Machine-learning estimates (not calculations)

With ML-HSE, we obtain for a Gd dopant on a Cd site in MgCd₂Se₂S (Cmc2₁) (remark: further charges may be stable; 4f levels left out) a transition level above valence band (+1/0) of 2.47 eV.
With ML-HSE, we obtain for amorphous Sb₄₅Se₁₉S₃₆ (at.%) (remark: a learned potential made the glass) an estimated gap without tail states of 1.98 eV.